Machine-learning estimates, not calculations

P63/mmc MoSe2(0001) on Fm-3m CaS(100) by ML-predicted r²SCAN+rVV10 → work of separation 0.35 J/m²
Bi₂Ir₂O₇(110) [Fd-3m] on a Rb₂PbCl₆(110) [Fm-3m] substrate by ML-predicted r²SCAN+rVV10 (remark: this method failed a lab check: work of separation) → work of separation 1.08 J/m²
LaGa₂(10-11) [P6/mmm] on a Cu₂CdGeS₄(010) [Pmn2₁] substrate by ML-predicted r²SCAN+rVV10 (remark: this method failed a lab check: work of separation) → work of separation 1.21 J/m²
Mn₂Au(110) [I4/mmm] on a Pt₃Si(11-1) [C2/m] substrate by ML-predicted r²SCAN+rVV10 → work of separation 3.23 J/m²
KSmS₂(10-11) [R-3m] on a CuAlS₂(110) [I-42d] substrate by ML-predicted r²SCAN+rVV10 → work of separation 0.42 J/m²
P4/mmm Sr2Nb5O9(001) on I-42d MgGeP2(001) by ML-predicted r²SCAN+rVV10 (remark: this method failed a lab check: work of separation) → work of separation 1.29 J/m²
ErAs(100) [Fm-3m] on a VB(010) [Cmcm] substrate by ML-predicted r²SCAN+rVV10 → work of separation 2.55 J/m²
Ge₂As₂Te₅(0001) [P-3m1] on a LiF(100) [Fm-3m] substrate by ML-predicted r²SCAN+rVV10 → work of separation 0.23 J/m²
P6/mmm YGa2(10-11) on R3m BaTiO3(11-20) by ML-predicted r²SCAN+rVV10 (remark: this method failed a lab check: work of separation) → work of separation 1.64 J/m²
MnBi(10-10) [P6₃/mmc] on a Ti₃InN(100) [Pm-3m] substrate by ML-predicted r²SCAN+rVV10 → work of separation 1.89 J/m²
Fm-3m Al(100) on Cmcm NbB(111) by ML-predicted r²SCAN+rVV10 → work of separation 3.63 J/m²
film of Hf(0001) on Al-ended V₂AlC(0001) (211 MAX type) by ML-predicted r²SCAN+rVV10 (remark: this method has passed no lab check, and failed one on pairs that react) → work of separation 3.57 J/m²
ZrB₂(0001) [P6/mmm] on a B₆As(0001) [R-3m] substrate by ML-predicted r²SCAN+rVV10 (remark: this method failed a lab check: work of separation) → work of separation 5.35 J/m²
CaMg₂Bi₂(0001) [P-3m1] on a HfSe₂(0001) [P-3m1] substrate by ML-predicted r²SCAN+rVV10 → work of separation 0.39 J/m²
P63/mmc Cr2AlC(0001) on Im-3m Li(111) by ML-predicted r²SCAN+rVV10 → work of separation 2.36 J/m²
SmRh(100) [Pm-3m] on an Y₃TaO₇(010) [C222₁] substrate by ML-predicted r²SCAN+rVV10 (remark: this method failed a lab check: work of separation) → work of separation 1.77 J/m²
K₂Se₃(010) [Cmc2₁] on a TlBr(100) [Pm-3m] substrate by ML-predicted r²SCAN+rVV10 → work of separation 0.51 J/m²
SrO₂(001) [I4/mmm] on a Ba₂ZnBi₂(010) [Ibam] substrate by ML-predicted r²SCAN+rVV10 → work of separation 0.52 J/m²
Pm-3m Pd3Sn(100) on Fdd2 Sr3P4(100) by ML-predicted r²SCAN+rVV10 (remark: this method failed a lab check: work of separation) → work of separation 3.03 J/m²
Ta₂C(01-11) [P-3m1] on a Hf₃AlN(010) [Cmcm] substrate by ML-predicted r²SCAN+rVV10 → work of separation 4.01 J/m²
Hf₅Te₄(110) [I4/m] on a TlBr(110) [Pm-3m] substrate by ML-predicted r²SCAN+rVV10 (remark: this method failed a lab check: work of separation) → work of separation 0.59 J/m²
CsHgF₃(100) [Pm-3m] on a Tm₂O₂S(0001) [P-3m1] substrate by ML-predicted r²SCAN+rVV10 → work of separation 1.13 J/m²
RuAl(100) [Pm-3m] on an AlF₃(01-12) [R-3c] substrate by ML-predicted r²SCAN+rVV10 (remark: this method failed a lab check: work of separation) → work of separation 0.56 J/m²
ZnSnAs₂(110) [I-42d] on a ZnCr₂O₄(110) [Fd-3m] substrate by ML-predicted r²SCAN+rVV10 → work of separation 1.3 J/m²
TaN(10-11) [P-62m] on a Nb₃Ge(110) [Pm-3n] substrate by ML-predicted r²SCAN+rVV10 → work of separation 4.25 J/m²
Pd₄S(001) [P-42₁c] on a Cs(110) [Im-3m] substrate by ML-predicted r²SCAN+rVV10 → work of separation 1.72 J/m²
PrB₆(111) [Pm-3m] on a CaTi₂O₄(010) [Cmcm] substrate by ML-predicted r²SCAN+rVV10 → work of separation 1.78 J/m²
PbSe(100) [Fm-3m] on a CdS(11-20) [P6₃mc] substrate by ML-predicted r²SCAN+rVV10 → work of separation 0.41 J/m²
NbAu₂(10-10) [P6/mmm] on a CuInSe₂(101) [I-42d] substrate by ML-predicted r²SCAN+rVV10 (remark: this method failed a lab check: work of separation) → work of separation 2.27 J/m²
F-43m CdS(110) on P21/m TiS3(001) by ML-predicted r²SCAN+rVV10 → work of separation 0.27 J/m²
SrSb₂O₆(11-20) [P-31m] on a La₂Pd₂O₅(110) [P4₂/m] substrate by ML-predicted r²SCAN+rVV10 → work of separation 1.57 J/m²
film of Ta(110) on NaCl(110) (rock salt type) by ML-predicted r²SCAN+rVV10 (remark: this method failed a lab check: a work of adhesion's change between two substrates) → work of separation 0.66 J/m²